Estimated by a model fitted to DFT

Q: What does ML-estimated HSE06 give for migration of the Bi interstitial in anatase titania (q = +5)?
A: The migration barrier is 2.15 eV.

Task: estimate the surrogate r2SCAN result for the C–vacancy pair moving on the P sublattice in zinc-blende gallium(III) phosphide (q = +2).
Answer: migration barrier 2.38 eV

Q: What does surrogate r2SCAN give for migration of the Ta interstitial in zinc-blende gallium antimonide (q = +2)?
A: The migration barrier is 1.57 eV.

Q: What does ML-r2SCAN give for Br migration by the interstitial mechanism in CdTe (F-43m) (zinc-blende, charge +1)?
A: The migration barrier is 0.61 eV.

Task: estimate the surrogate r2SCAN result for Sc migration by the vacancy mechanism in Ru (P63/mmc) (hcp, on Ru's site, paired with a vacancy of Ru).
Answer: migration barrier 2.46 eV

Task: estimate the estimated r2SCAN result for migration of the N interstitial in rutile stannic oxide (q = -1).
Answer: migration barrier 1.62 eV

Q: What does surrogate r2SCAN give for migration of the Ge interstitial in cuprite copper(I) oxide (q = +2)?
A: The migration barrier is 0.52 eV.

Task: estimate the estimated HSE06 result for migration of the Ta interstitial in rhombohedral LAO (q = +5).
Answer: migration barrier 3.53 eV

Task: estimate the estimated r2SCAN result for migration of the B interstitial in rock-salt zirconium mononitride.
Answer: migration barrier 1.7 eV

Q: What does surrogate r2SCAN give for As migration by the vacancy mechanism in La2O3 (P-3m1) (hexagonal, on La's site, paired with a vacancy of La, charge -1)?
A: The migration barrier is 2.29 eV.

Q: What does ML-HSE06 give for the In–vacancy pair moving on the Hf sublattice in polar orthorhombic hafnia (q = -5)?
A: The migration barrier is 2.49 eV.

Task: estimate the ML-estimated r2SCAN result for the S–vacancy pair moving on the C sublattice in 4H-silicon carbide (q = 0).
Answer: migration barrier 3.83 eV